Learned estimates of DFT results.

ML-r2SCAN+rVV10 with HSE06 band edges gives Sb(0001) on a CaWO4(112) (scheelite type) substrate an n-type barrier height of 1.41 eV.
ML-r2SCAN+rVV10 gives Sb16H30N2O4 in C2, monoclinic a conduction-band effective mass of 0.61 mₑ.
ML-DFT-PBEsol predicts that the (021) surface plane of intermetallic ScTiV2Ir in Cmmm, orthorhombic has an electron work function of 3.46 eV.
ML-DFT-r2SCAN predicts that TiAl2Ga6CO16 in R-3c, rhombohedral has a clamped-ion dielectric permittivity ε(∞) of 4.18.
ML-r2SCAN with hybrid band edges predicts that SiGe3 covered by a-Al0.7Zr0.3O1.2N0.3 (remark: a learned potential made the glass; this method failed a lab check) has a conduction-band offset ΔE_c (Al0.7Zr0.3O1.2N0.3 relative to SiGe3) of 1.87 eV.
ML-DFT-r2SCAN gives intermetallic LiCo2Zn in Pm, monoclinic a formation energy of 0.04 eV per atom.
ML-GW (G0W0@r2SCAN) gives strontium niobium oxide (SrNb2O6) in Pbam, orthorhombic a predicted electronic band gap of 4.53 eV.
ML-r2SCAN+U gives MnSi2O6 in P-1, triclinic a formation energy of -2.59 eV per atom.
ML-DFT-r2SCAN predicts that La3Ti2Sb2Se3O2 in Fmm2, orthorhombic has a bulk resistivity at room temperature of 96 μΩ·cm.
ML-DFT-r2SCAN predicts that Mo–Co–B glass (54 at.% Mo, 37 at.% Co and 9 at.% B) (remark: a learned potential made the glass; the modulus is about 15% above a fully relaxed glass's) has an E of 178 GPa.
ML-DFT-r2SCAN gives lanthanum copper aluminum germanide (LaCu2AlGe) in P4/nmm, tetragonal a compression modulus of 99 GPa.
ML-DFT-r2SCAN predicts that Y6PtAs2Se3 in C2/m, monoclinic has a predicted electronic band gap of 0.00 eV.
ML-DFT-r2SCAN gives HfTi3Ge8N16 in P-3m1, trigonal (300 K) an isotopically pure lattice thermal conductivity of 28.0 W/m·K.
ML-DFT-r2SCAN gives the (112) surface plane of cerium osmium silicide (CeOsSi3) in I4mm, tetragonal a surface energy per unit area of 1.57 J/m².
ML-r2SCAN+rVV10 gives K(110) on an Al-ended V2AlC(0001) (211 MAX type) substrate (remark: this method failed a lab check) a work of interfacial separation per unit area of 0.87 J/m².
ML-DFT-r2SCAN gives rubidium lithium gallium hydride (Rb2LiGaH6) in P-3m1, trigonal a compression modulus of 16.8 GPa.